Task: estimate the ML-r²SCAN+U+rVV10 result for copper dinitrate (Cu(NO₃)₂) [Pmn2₁].
Answer: maximum magnetic moment on an individual atom 0.68 Bohr magnetons